Estimates, from a fitted model

# ML-estimated coefficient of thermal conductivity [W/(m K)]; ML-estimated volume modulus [GPa]; ML-estimated atomic volume [Å³/atom]
TiS1.78O0.22, 2.6, 54, 18.5
Al₀.₂₄Ga₀.₇₆N, 35, 204, 11.2
ScSnTe3 [R-3], 1.1, 30.2, 32
La3AlSe6, 1.0, 59, 27
Gd₃YSbPO₁₁, 2.1, 151, 12.9
Sr₃ZnHg₂Te₆, 0.41, 34.0, 32
KYZnTe₃, 1.1, 23.1, 33
CdRe₉SiP₁₄, 5.2, 199, 15.1
CsScTe₂ [R3̄m, No. 166], 1.2, 30.0, 36
NdGdO₃, 2.1, 141, 15.0
Li₂ZnSiS₄, 3.8, 51, 19.3
HGd(WO₄)₂ [C2/c, No. 15], 2.9, 114, 12.1
NbFeO, 13, 212, 11.9
Li₂YbLuF₈, 2.9, 80, 11.7
KCe₀.₉₅Sm₀.₀₅S₂, 1.8, 42.8, 28
Zr₀.₈₁Ti₀.₁₉IrSb, 6.1, 152, 20